Rough figures, taken from calculations and perturbed at random

Compound; Space group; System; Method; Remark; Complex binding energy (> 0 is attractive) for neutral defects [eV]
tetragonal SrTiO3; I4/mcm; F on O's site next to F on O's site; approximate HSE06; "sensitive to the host's soft mode; the perfect host can distort, which the reference lacks"; -0.05